Surrogate-model predictions

We ran surrogate HSE06 on C occupying one N site next to one In atom in place of a host Al atom in wurtzite AlN and found that its pair binding energy at total charge +5 is 0.85 eV.
We ran estimated HSE06 on the F_i-Fe_i complex in monoclinic HfO2 and found that its binding energy associated with F_i(0) + Fe_i(+3) → F_i–Fe_i(+3) is 0.74 eV.
We ran ML-predicted HSE06 on a Fe atom at an interstitial site beside Sn in place of one Si atom in beta-Si3N4 and found that its stabilization energy of the pair in Sn_Si(0) + Fe_i(+2) → Sn_Si–Fe_i(+2) is 0.24 eV.
We ran estimated HSE06 on an oxygen atom occupying a silicon site beside fluorine substituting for carbon in 4H-SiC and found that its charge-conserving binding energy for F_C(0) + O_Si(-1) → F_C–O_Si(-1) is 4.32 eV.
We ran surrogate HSE06 on indium at a gallium site paired with substitutional selenium on the phosphorus sublattice in zinc-blende GaP and found that its E_B (neutral) is 0.03 eV.
When the Fe_Zn-Mg_Zn complex in wurtzite ZnO is calculated with ML-predicted HSE06, the stabilization energy of the pair in Fe_Zn(+1) + Mg_Zn(0) → Fe_Zn–Mg_Zn(+1) is 0.05 eV.
We ran ML-predicted HSE06 on a complex of the Te_Ge substitutional defect and one H atom in an interstitial position at nearest-neighbour separation in germanium and found that its pair binding energy for a Fermi level at the conduction band's bottom is 1.3 eV.
We ran ML-estimated HSE06 on Be on Ga's site next to interstitial Cu in zinc-blende GaAs and found that its complex binding energy for total charge 0 is 0.53 eV.
When Mg on Al's site next to interstitial Li in α-Al2O3 is calculated with estimated HSE06, the binding energy with the Fermi level at the conduction band's bottom is -0.08 eV.
When a single C atom replacing O paired with Na substituting for Sc at nearest-neighbour distance in cubic Sc2O3 is calculated with estimated HSE06, the binding energy (positive if they attract) (Fermi level at the conduction band's bottom) is -1.66 eV.
When a C atom occupying a Sn site next to substitutional Zr on the Sn sublattice in rutile SnO2 [P42/mnm] is calculated with ML-HSE06, the energy gain upon C_Sn(+1) + Zr_Sn(0) → C_Sn–Zr_Sn(+1) is 0.61 eV.
When an In atom occupying a Si site beside Ge substituting for Si in hafnon, HfSiO4 is calculated with ML-estimated HSE06, the equilibrium binding energy at mid-gap is -0.04 eV.
We ran ML-estimated HSE06 on the Na_B-Co_i complex in zinc-blende BAs and found that its binding energy (positive if they attract) (Na_B(-1) + Co_i(+1) → Na_B–Co_i(0)) is 1.18 eV.
When a vacancy on the F sublattice immediately neighbouring Ag substituting for Ca in CaF2 [Fm-3m] is calculated with estimated HSE06, the energy gain upon Ag_Ca(-1) + v_F(0) → Ag_Ca–v_F(-1) is 0.86 eV.
When the Mg_In substitutional defect in the first coordination shell of one W atom in place of a host In atom in InGaZnO4 [P2/m] (an ordered alloy) is calculated with surrogate HSE06, the binding energy associated with Mg_In(-1) + W_In(+3) → Mg_In–W_In(+2) is 1.13 eV.
We ran ML-predicted HSE06 on the nearest-neighbour configuration of C at an interstitial site and Au at a site normally held by C in C [Fd-3m] and found that its binding energy (positive if they attract) (Au_C(-2) + C_i(0) → Au_C–C_i(-2)) is 3.55 eV.
When Cu on Zr's site next to In on Hf's site in HfZrO4 [Pc] (an ordered alloy) is calculated with ML-HSE06, the binding energy (positive if they attract) (between neutral defects) is 0.91 eV.
We ran estimated HSE06 on the C_As-Mg_In complex in CuAu-type InGaAs2 (an ordered alloy) and found that its complex binding energy for total charge -2 is -0.34 eV.
We ran ML-estimated HSE06 on C on O's site next to interstitial Mn in cuprite Cu2O and found that its energy gain upon C_O(-1) + Mn_i(+2) → C_O–Mn_i(+1) is 2.46 eV.
When Ca on Zn's site next to interstitial C in zinc-blende ZnS [F-43m] is calculated with surrogate HSE06, the neutral binding energy is 0.44 eV.
We ran estimated HSE06 on the 1NN complex of one Li atom in an interstitial position with Li occupying one Si site in α-quartz SiO2 and found that its stabilization energy of the pair in Li_Si(-3) + Li_i(+1) → Li_Si–Li_i(-2) is 3.65 eV.
We ran ML-estimated HSE06 on a nearest-neighbor pair of Se substituting for O and substitutional S on the O sublattice in β-Ga2O3 and found that its binding energy (positive if they attract) (between neutral defects) is 0.06 eV.
When a Be_i interstitial beside selenium in place of one nitrogen atom in wurtzite GaN [P63mc] is calculated with ML-predicted HSE06, the binding energy at E_F = mid-gap is -1.03 eV.
We ran surrogate HSE06 on the nearest-neighbour pair of one Be atom in an interstitial position and La substituting for Zr in ZrSiO4 [I41/amd] and found that its binding energy (positive if they attract) (La_Zr(-1) + Be_i(+2) → La_Zr–Be_i(+1)) is 0.95 eV.